Surrogate-model predictions

P6/mmm FeSn(10-10) on Pm-3m PrCd(100) | ML-predicted r2SCAN+rVV10 | work of separation: 2.7 J/m²
Co(0001) on NiSi2(110) (fluorite structure) | ML-predicted r2SCAN+rVV10 (remark: this method has passed no lab check, and failed one on pairs that react) | work of separation: 4.1 J/m²
film of Al(111) on lithiophosphate-structured Li3PO4(010) | ML-predicted r2SCAN+rVV10 (remark: this method failed a lab check: a work of adhesion's change between two substrates) | work of separation: 0.5 J/m²
film of BaS(100) on LiO(0001) | ML-predicted r2SCAN+rVV10 | work of separation: 0.7 J/m²
film of δ-NbN(100) on BeF2(10-11) | ML-predicted r2SCAN+rVV10 (remark: this method failed a lab check: work of separation) | work of separation: 1.1 J/m²
P63/mmc Os(0001) on P4/mbm YB4(100) | ML-predicted r2SCAN+rVV10 | work of separation: 3.2 J/m²
film of Ir(110) on W2B(211) | ML-predicted r2SCAN+rVV10 | work of separation: 6.1 J/m²
film of Mo3B2(100) on BaPd(111) | ML-predicted r2SCAN+rVV10 | work of separation: 2.7 J/m²
film of Cs2TeCl6(110) on As2Te3(001) | ML-predicted r2SCAN+rVV10 | work of separation: 0.2 J/m²
film of RuAl(100) on LaMg2(100) | ML-predicted r2SCAN+rVV10 | work of separation: 3.8 J/m²
film of TaIr3(110) on CaF2(110) | ML-predicted r2SCAN+rVV10 (remark: this method failed a lab check: work of separation) | work of separation: 1.4 J/m²
film of Nb(110) on bcc W(111) | ML-predicted r2SCAN+rVV10 | work of separation: 4.8 J/m²
film of YbSi2(10-11) on FeAs2(001) | ML-predicted r2SCAN+rVV10 (remark: this method failed a lab check: work of separation) | work of separation: 2 J/m²
film of bcc W(111) on NaMgF3(010) | ML-predicted r2SCAN+rVV10 (remark: this method failed a lab check: work of separation) | work of separation: 1 J/m²
film of Bi4Se3(0001) on Mo(111) | ML-predicted r2SCAN+rVV10 | work of separation: 2.2 J/m²
film of Cs(100) on PtSb(10-10) | ML-predicted r2SCAN+rVV10 | work of separation: 1.2 J/m²
P6/mmm ZrB2(0001) on P63/mmc Zr(0001) | ML-predicted r2SCAN+rVV10 | work of separation: 8 J/m²
film of Bi(01-12) on RuB2(110) | ML-predicted r2SCAN+rVV10 | work of separation: 1.7 J/m²
film of HfSiS(001) on hexagonal Co(0001) | ML-predicted r2SCAN+rVV10 | work of separation: 1.8 J/m²
film of KHgF3(100) on AgScO2(0001) | ML-predicted r2SCAN+rVV10 | work of separation: 1.2 J/m²
film of VIr3(110) on HfIr3(100) | ML-predicted r2SCAN+rVV10 | work of separation: 6.2 J/m²
Fm-3m LaSb(100) on Fm-3m CoSi2(111) | ML-predicted r2SCAN+rVV10 | work of separation: 1.6 J/m²
film of Sc3InN(100) on ZnP2(001) | ML-predicted r2SCAN+rVV10 (remark: this method failed a lab check: work of separation) | work of separation: 1.7 J/m²
film of Nb2GaC(0001) on YGa2(0001) | ML-predicted r2SCAN+rVV10 | work of separation: 3.7 J/m²
film of Rb2PtCl6(110) on HfGeTe4(010) | ML-predicted r2SCAN+rVV10 | work of separation: 0.1 J/m²
film of CuAu(001) on Ti5Si3(10-10) | ML-predicted r2SCAN+rVV10 | work of separation: 4.1 J/m²
Fm-3m MgS(100) on Fd-3m Si(110) | ML-predicted r2SCAN+rVV10 | work of separation: 0.7 J/m²
Pm-3m Cu3Au(111) on Pm-3m SrMnO3(111) | ML-predicted r2SCAN+rVV10 (remark: this method failed a lab check: work of separation) | work of separation: 1.8 J/m²
film of Ru(10-10) on Hf2S(10-12) | ML-predicted r2SCAN+rVV10 | work of separation: 4.6 J/m²
film of LaCuO3(01-12) on TiC(100) | ML-predicted r2SCAN+rVV10 | work of separation: 3.1 J/m²
film of PdHg(101) on tetragonal ZrO2(101) | ML-predicted r2SCAN+rVV10 (remark: this method failed a lab check: work of separation) | work of separation: 0.7 J/m²
film of Ta2N(10-10) on Ag(111) | ML-predicted r2SCAN+rVV10 | work of separation: 2.6 J/m²